Approximate values: calculated results with some random noise added.

With the approximate r²SCAN+rVV10 with HSE06 band edges functional, the conduction band offset E_c(PbFI) − E_c(In2Se3-oct) for a PbFI/In2Se3-oct van der Waals heterostructure works out to 1.4 eV.
The approximate r²SCAN+rVV10 with HSE06 band edges prediction for the conduction band offset E_c(BiOCl) − E_c(ZrNBr) of BiOCl on ZrNBr is about -0.13 eV.
Density functional theory with approximate r²SCAN+rVV10 with HSE06 band edges puts the conduction band offset E_c(Mo0.25W0.75Se2) − E_c(PtSeS) for a Mo0.25W0.75Se2/PtSeS van der Waals heterostructure at 0.4 eV.
The approximate r²SCAN+rVV10 with HSE06 band edges prediction for the conduction band offset E_c(PtSSe) − E_c(PbFI) of a PtSSe/PbFI van der Waals heterostructure is 0.49 eV.
The approximate r²SCAN+rVV10 with HSE06 band edges functional places the conduction band offset E_c(SnS) − E_c(WTeS) for a SnS/WTeS van der Waals heterostructure at 1.00 eV.
